Approximate values: calculated results with some random noise added.

Approximate r2SCAN energy of the highest saddle point for an impurity jump for O migration by the vacancy mechanism in TaC (Fm-3m, rock-salt, on C's site, paired with a vacancy of C): about 1.69 eV.
For the segregation energy per defect for the Σ27(115) boundary of Cu with a single vacancy (large-volume site), the approximate r²SCAN (Ansatz, relaxing) value is -0.2 eV.
Estimated upper bound for the barrier height of long-range 3-D migration for vacancy-mediated carbon diffusion on the oxygen sublattice in orthorhombic hafnium oxide (Pca2₁, polar orthorhombic, neutral charge state) (approximate r2SCAN): about 2.1 eV.
Applied to the Al₀.₂₅Ga₀.₇₅N/GaN(0001) heterojunction with an interfacial F interstitial (2.85×10¹⁴/cm²), approximate HSE06 gives the energy to transfer the dopant from the Al₀.₂₅Ga₀.₇₅N interior to the interface as about -0.1 eV.
We consider Ir with Pb in solid solution (750 K), for which the approximate r2SCAN E_seg at the most stable site is -1.6 eV.
As for vacancy-mediated gold diffusion on the tantalum sublattice in hexagonal tantalum nitride (P-6m2, WC-type), the upper bound for the barrier height of long-range 3-D migration with approximate r2SCAN comes out at 4.39 eV.
For gold hopping between interstitial positions in cadmium telluride (1+ charge state), the migration barrier for 3D percolation at the approximate r2SCAN level of theory is about 0.6 eV.
Note that the approximate r²SCAN (VASP, relaxed) change in electron barrier height (ΔΦ_B,n) for sample 14 of silicon contacted by amorphous Ti₀.₅₀Si₀.₅₀ with the Si atom at site 3 of plane 1 (adjacent to 4 Ti and 2 Si) replaced by As is 0.04 eV.
Approximate r2SCAN | Ge replacing Ga or In at the interface of In₀.₂₅Ga₀.₇₅As grown on GaAs(001) (0.78×10¹⁴/cm²) | energy to transfer the dopant from the GaAs interior to the interface | about 0.0 eV
